Surrogate-model predictions

{"formula": "monoclinic HfO2", "case": "substitutional K on the Hf site adjacent to the Lu_Hf substitutional defect", "xc": "ML-estimated HSE06", "remark": "shallow levels aren't counted", "transition level above valence band (-1/-2) [eV]": 1.24}
{"formula": "4H-SiC", "case": "vanadium atom occupying a Si lattice site complexed with interstitial Mn", "xc": "estimated HSE", "binding energy (n-type limit, E_F = E_c, isolated defects minus complex) [eV]": 1.1}
{"formula": "SnO2", "case": "Ta in interstitial configuration in charge state +1, rutile", "xc": "ML-HSE06", "hopping barrier for long-range diffusion [eV]": 1.71}
{"formula": "h-BN", "sg": "P63/mmc", "case": "complex of In in place of one B atom and Sc replacing a B atom", "xc": "ML-HSE06", "pair binding energy (In_B(+1) + Sc_B(+1) → In_B–Sc_B(+2)) [eV]": 0.59}
{"formula": "alpha-SnO", "sg": "P4/nmm", "case": "Si_Sn-K_i complex", "xc": "surrogate HSE06", "binding energy (positive if they attract) (Si_Sn(0) + K_i(+1) → Si_Sn–K_i(+1)) [eV]": 0.24}
{"formula": "corundum (Al2O3)", "case": "substitutional Sc on the Al sublattice next to Zn at an Al site", "xc": "ML-HSE06", "remark": "shallow levels aren't counted", "transition level above valence band (+1/0) [eV]": 0.59}
{"formula": "diamond-cubic Ge", "case": "nearest-neighbour pair of Zn at a site normally held by Ge and the Ge_i defect", "xc": "surrogate HSE06", "Fermi-level-dependent binding energy at the conduction band's bottom [eV]": 1.27}
{"formula": "Si", "sg": "Fd-3m", "case": "diffusing Sb interstitials [-1], diamond-cubic", "xc": "ML-predicted r2SCAN", "rate-limiting migration barrier [eV]": 0.81}
{"formula": "monoclinic ZrO2", "sg": "P21/c", "case": "Ta substituting for Zr beside Na in place of one Zr atom", "xc": "estimated HSE06", "complex binding energy, Na_Zr(+1) + Ta_Zr(+1) → Na_Zr–Ta_Zr(+2) [eV]": -0.03}
{"formula": "In2O3", "sg": "Ia-3", "case": "migration of interstitial Ge, bixbyite, charge +2", "xc": "surrogate HSE06", "rate-limiting migration barrier [eV]": 1.17}
{"formula": "hexagonal La2O3", "case": "Y_La-Ni_i pair", "xc": "ML-predicted HSE06", "remark": "shallow levels aren't counted", "ε(+1/0) above the valence band maximum [eV]": 2.91}
{"formula": "ZnO", "sg": "P63mc", "case": "titanium migration by the interstitial mechanism, wurtzite, charge +1", "xc": "ML-r2SCAN", "energy barrier for diffusion (excluding formation) [eV]": 1.06}
{"formula": "wurtzite BeO", "sg": "P63mc", "case": "nearest-neighbor pair of Sc substituting for Be and Li on the Be site", "xc": "ML-HSE06", "defect-pair binding energy for Li_Be(-1) + Sc_Be(+1) → Li_Be–Sc_Be(0) [eV]": 0.71}
{"formula": "wurtzite GaN", "case": "P occupying one Ga site in the first coordination shell of a single Ga vacancy", "xc": "ML-estimated HSE06", "binding energy (positive if they attract) (P_Ga(+2) + v_Ga(0) → P_Ga–v_Ga(+2)) [eV]": 0.86}
{"formula": "rock-salt MgO", "case": "Cr on interstitial sites [+2]", "xc": "surrogate r2SCAN", "rate-limiting migration barrier [eV]": 0.94}
{"formula": "zinc-blende AlAs", "case": "Cl_As with a neighbouring V_As in charge state -1", "xc": "ML-HSE06", "migration energy [eV]": 2.73}
{"formula": "Cu2O", "sg": "Pn-3m", "case": "migration of interstitial As, cuprite, charge -1", "xc": "ML-predicted r2SCAN", "hopping barrier for long-range diffusion [eV]": 0.63}
{"formula": "zinc-blende ZnS", "case": "Si_Zn-Y_Zn pair", "xc": "estimated HSE06", "remark": "shallow levels aren't counted", "thermodynamic +3/+1 level above the valence band [eV]": 1.89}
{"formula": "SiO2", "sg": "P3221", "case": "interstitial carbon diffusion, α-quartz, charge +4", "xc": "ML-r2SCAN", "hopping barrier for long-range diffusion [eV]": 1.22}
{"formula": "2H-WSe2", "case": "Ta at a site normally held by W as a nearest neighbour of the Sn_W substitutional defect", "xc": "estimated HSE06", "binding energy for E_F pinned at the conduction band's bottom [eV]": -0.91}
{"formula": "bixbyite Sc2O3", "case": "C on Sc's site next to O on Sc's site", "xc": "ML-HSE06", "energy released by the reaction C_Sc(+1) + O_Sc(0) → C_Sc–O_Sc(+1) [eV]": 1.53}
{"formula": "InGaZnO4", "sg": "P2/m", "case": "phosphorus in place of one indium atom next to an Y_Ga substitution, an ordered alloy", "xc": "estimated HSE06", "binding energy (positive if they attract) (Fermi level at the conduction band's bottom) [eV]": 0.43}
{"formula": "GaSb", "sg": "F-43m", "case": "Na migration by the vacancy mechanism, zinc-blende, on Ga's site, paired with a vacancy of Ga, charge -1", "xc": "surrogate r2SCAN", "energy barrier for diffusion (excluding formation) [eV]": 1.9}
{"formula": "Ga2O3", "sg": "C2/m", "case": "Sr on interstitial sites, q = +2, β-phase", "xc": "ML-predicted HSE06", "migration barrier [eV]": 0.85}